Machine-learning estimates (not simulated directly):

Formula  Symmetry  Case  Method  Remark  Result
HfTi3Zn8Cu24Au8  Immm  (010) surface  ML-r2SCAN  -  oxygen adsorption energy calculated with the r²SCAN functional -0.60 eV
(133)-oriented Cr4Ni surface  Fmmm, No. 69  -  ML-r2SCAN  -  γ_surf 2.31 J/m²
SnMo2O5  P-1  -  ML-r2SCAN+U, with HSE06's ε∞  -  low-frequency dielectric constant 17.7
P2O5 (phosphorus pentoxide)  Pnma, No. 62  Ni interstitial (Ni_i), in the growth regime where the defect forms most readily  ML-r2SCAN+rVV10 with HSE06 band edges  further charges may be stable  ΔH_f (E_F = E_VBM + E_g/2) 2.35 eV
Y(0001) on Li3PO4(010) (lithiophosphate structure)  -  -  ML-r2SCAN+rVV10  this method failed a lab check  interface separation energy 0.85 J/m²
Ca4Ga6O13  I-43m  -  ML-r2SCAN, quasi-harmonic to first order  -  α_V/3 at 300 K (r2SCAN) 1.7 ppm/K
amorphous Mg0.5Y0.5O1.07N0.12 on 4H-SiC  -  -  ML-r2SCAN with hybrid band edges  a learned potential made the glass; this method failed a lab check  electron barrier height -0.13 eV
Pd (111) [Fm-3m] deposited on MgMoN2 (0001) [P63/mmc]  -  -  ML-r2SCAN+rVV10 with HSE06 band edges  this method failed a lab check  Schottky barrier height for electrons 1.65 eV
AuAl2 (111) contact to monolayer PbI2  -  -  ML-r2SCAN+rVV10 with HSE06 band edges  this method failed a lab check  Schottky barrier height for electrons -0.15 eV
NaCaF3  Pnma, No. 62  -  ML-HSE06  -  predicted energy gap 8.97 eV
film of Mg (0001) on fluorite-type BaF2 (110)  -  -  ML-r2SCAN+rVV10 with HSE06 band edges  -  Schottky barrier height for electrons 2.30 eV
Y2O2(O2)  C2/m, No. 12  Pt substitutional on Y (PtY), in the growth regime where the defect forms most readily  ML-r2SCAN with HSE06 band edges  further charges may be stable  ΔH_f (E_F = E_VBM + E_g/2) 2.12 eV
RbGa3Sc2  Cmcm, No. 63  -  ML-r2SCAN  -  modulus of elasticity in shear 25.6 GPa
AlP/InGaAs (18.75% In) interface, (001) orientation, at the in-plane lattice constant of GaAs  -  -  ML-HSE06 + spin-orbit coupling  this method failed a lab check  barrier height for electrons going from AlP to In0.1875Ga0.8125As 0.14 eV
YAgCdF6  P-6  (10-10) surface  ML-r2SCAN  -  γ_surf 0.65 J/m²
Al11O15N  P1, No. 1  Mg substitutional on Al (MgAl)  ML-HSE06  further charges may be stable  (0/1-) thermodynamic transition level above the valence band edge 1.23 eV
In0.4375Al0.5Ga0.0625P/Zn0.75Mg0.25S0.5Se0.3125Te0.1875 interface, (001) orientation, at the in-plane lattice constant of Si0.34375Ge0.625Sn0.03125  -  -  ML-HSE06 + spin-orbit coupling  this method failed a lab check  barrier height for electrons going from In0.4375Al0.5Ga0.0625P to Zn0.75Mg0.25S0.5Se0.3125Te0.1875 0.07 eV
amorphous 50ZnO–19In2O3–16.7MgO–14.3SiO2 (mol%)  -  -  ML-r2SCAN+rVV10  a learned potential made the glass  Young modulus 100 GPa
KCuPO4 (potassium copper phosphate)  P212121, No. 19  -  ML-HSE06  -  predicted energy gap 3.91 eV
Mg6Te6Se  P-6, No. 174  -  ML-HSE06  -  predicted energy gap 2.31 eV
amorphous SiO2/HfO2 with an oxide layer of 75% Ta and 25% Sc  -  -  ML-r2SCAN  a learned potential made the glass; this method failed a lab check; the HfO2 is largely crystalline  V_th shift -0.119 V
Al  Fm-3m  dilute Sr solute  ML-r2SCAN  -  enthalpy of solution from the pure element 1.71 eV
Ba4Ta2O9  P63/m, No. 176  -  ML-HSE06  -  ΔE_f -3.06 eV per atom
crystalline Ti3MoC4/HfO2 gate stack  -  -  ML-r2SCAN  a learned potential made the glass  work per unit area to separate the interface without relaxation 1.43 J/m²